Surrogate-model predictions

When MAX-phase Ti$_2$AlN(10-10) deposited on tetragonal MgF$_2$(100) is calculated with surrogate r²SCAN+rVV10 (remark: this method failed a lab check: work of separation), the ideal work of separation (W$_{sep}$) is 0.7 J m-2.
We ran surrogate r²SCAN+rVV10 on R-3m Ge4As2Te7(0001) on Immm Rb2PtS2(011) and found that its ideal work of separation (W$_{sep}$) is 0.3 J m-2.
When P-3m1 CaMg2As2(0001) on Fm-3m PbSe(111) is calculated with surrogate r²SCAN+rVV10, the ideal work of separation (W$_{sep}$) is 0.8 J m-2.
When monoclinic CoGe(110) deposited on fergusonite GdNbO$_4$(110) is calculated with surrogate r²SCAN+rVV10 (remark: this method failed a lab check: work of separation), the ideal work of separation (W$_{sep}$) is 1.1 J m-2.
When orthorhombic KAs(001) deposited on cubic CdTe(110) is calculated with surrogate r²SCAN+rVV10, the ideal work of separation (W$_{sep}$) is 0.5 J m-2.
When P63/mmc Dy(0001) on I-42d CaGeN2(110) is calculated with surrogate r²SCAN+rVV10 (remark: this method failed a lab check: work of separation), the ideal work of separation (W$_{sep}$) is 2.5 J m-2.
We ran surrogate r²SCAN+rVV10 on monoclinic Ni$_3$Sn$_4$(001) deposited on cubic BaZrO$_3$(110) (remark: this method failed a lab check: work of separation) and found that its ideal work of separation (W$_{sep}$) is 1 J m-2.
When Fm-3m NiSi2(110) on P6/mmm CoSn(20-21) is calculated with surrogate r²SCAN+rVV10, the ideal work of separation (W$_{sep}$) is 2.2 J m-2.
We ran surrogate r²SCAN+rVV10 on tetragonal ZrH$_2$(101) deposited on cubic Pd$_3$Sn(100) and found that its ideal work of separation (W$_{sep}$) is 3.2 J m-2.
We ran surrogate r²SCAN+rVV10 on tetragonal TaP(103) deposited on monoclinic TaS$_3$(10-1) and found that its ideal work of separation (W$_{sep}$) is 0.5 J m-2.
We ran surrogate r²SCAN+rVV10 on Fm-3m Pt(111) on Cc Cu2SiS3(010) (remark: this method failed a lab check: work of separation) and found that its ideal work of separation (W$_{sep}$) is 2.1 J m-2.
We ran surrogate r²SCAN+rVV10 on Pm-3m SrTl(111) on P63/mmc Os(0001) and found that its ideal work of separation (W$_{sep}$) is 2.6 J m-2.
We ran surrogate r²SCAN+rVV10 on Imm2 Cu2SnTe3(010) on R-3m RbTmO2(10-14) (remark: this method failed a lab check: work of separation) and found that its ideal work of separation (W$_{sep}$) is 0.5 J m-2.
When Fm-3m YSe(100) on P63/mmc Ti3AlC2(0001) is calculated with surrogate r²SCAN+rVV10, the ideal work of separation (W$_{sep}$) is 2.1 J m-2.
We ran surrogate r²SCAN+rVV10 on Mo(110)/HfO$_2$(210) (polar orthorhombic hafnia type) (remark: this method failed a lab check: a work of adhesion's change between two substrates) and found that its separation work is 1.8 J m-2.
We ran surrogate r²SCAN+rVV10 on hexagonal Pd$_2$Si(10-10) deposited on cubic ScPtSb(110) (remark: this method failed a lab check: work of separation) and found that its ideal work of separation (W$_{sep}$) is 2.6 J m-2.
When hexagonal Y$_5$Ge$_3$(10-10) deposited on cubic BaNbO$_3$(100) is calculated with surrogate r²SCAN+rVV10, the ideal work of separation (W$_{sep}$) is 2.3 J m-2.
When Rh(111)/rock salt-type NaCl(110) is calculated with surrogate r²SCAN+rVV10 (remark: this method failed a lab check: a work of adhesion's change between two substrates), the separation work is 0.6 J m-2.
We ran surrogate r²SCAN+rVV10 on CuPd(110)/rock salt-type TiC(110) (remark: this method has passed no lab check, and failed one on pairs that react) and found that its separation work is 3.8 J m-2.
We ran surrogate r²SCAN+rVV10 on tetragonal AgYTe$_2$(100) deposited on tetragonal AlInAs$_2$(112) [zincblende (110)] and found that its ideal work of separation (W$_{sep}$) is 0.4 J m-2.